Estimates for ideal, clean interfaces

With ML-r2SCAN+rVV10, we obtain for the Pm (0001) (P6₃/mmc)/CaCrO₄ (100) (I4₁/amd) interface (remark: this method failed a lab check: work of separation) an ideal work of separation of 2.86 J/m². With ML-r2SCAN+rVV10, we obtain for the PaAs (100) (Fm3̄m)/Ni₃Si (111) (Pm3̄m) interface an ideal work of separation of 3 J/m². With ML-r2SCAN+rVV10, we obtain for the Ni₃S₂ (213̄1) (R32)/RbTmO₂ (101̄4) (R3̄m) interface (remark: this method failed a lab check: work of separation) an ideal work of separation of 0.61 J/m². With ML-r2SCAN+rVV10, we obtain for P42/mnm CrO2(110) on Fm-3m Co2MnSi(111) an ideal work of separation of 2.79 J/m². With ML-r2SCAN+rVV10, we obtain for a film of Bi (0001) on MoB₂ (011̄2) (remark: this method has passed no lab check, and failed one on pairs that react) an ideal work of separation of 1.44 J/m². With ML-r2SCAN+rVV10, we obtain for the ZrB₁₂ (100) (Fm3̄m)/VIr₃ (110) (Pm3̄m) interface an ideal work of separation of 5.05 J/m². Calculations on the HfMo₂ (100) (Fd3̄m)/Ni₂Ge (100) (Pnma) interface with ML-r2SCAN+rVV10 yield an ideal work of separation of 4.37 J/m². With ML-r2SCAN+rVV10, we obtain for the ThNi₂ (101̄1) (P6/mmm)/AuZn (100) (Pm3̄m) interface an ideal work of separation of 2.73 J/m². With ML-r2SCAN+rVV10, we obtain for a film of Sb (0001) on WB (112) (remark: this method has passed no lab check, and failed one on pairs that react) an ideal work of separation of 1.22 J/m². Calculations on the Ti₈C₅ (011̄2) (R3̄m)/Ag (100) (Fm3̄m) interface with ML-r2SCAN+rVV10 yield an ideal work of separation of 2.07 J/m². With ML-r2SCAN+rVV10, we obtain for the NbAs (101) (I4₁md)/ZrSe₂ (0001) (P3̄m1) interface (remark: this method failed a lab check: work of separation) an ideal work of separation of 0.62 J/m². Calculations on the NbAs (001) (I4₁md)/NbGe₂ (0001) (P6₂22) interface with ML-r2SCAN+rVV10 yield an ideal work of separation of 4.48 J/m². With ML-r2SCAN+rVV10, we obtain for a film of Au (111) on Ta-ended Ta₂B (001) (remark: this method has passed no lab check, and failed one on pairs that react) an ideal work of separation of 4.06 J/m². With ML-r2SCAN+rVV10, we obtain for Pm-3m LaZn(100) on Fd-3m HfMo2(100) an ideal work of separation of 3.53 J/m². With ML-r2SCAN+rVV10, we obtain for C2/m TaAs2(10-1) on Pm-3n V3Sb(111) an ideal work of separation of 3.05 J/m². With ML-r2SCAN+rVV10, we obtain for Nb(110) on YTaO4(−111) (M′-fergusonite structure) (remark: this method failed a lab check: a work of adhesion's change between two substrates) an ideal work of separation of 1.85 J/m².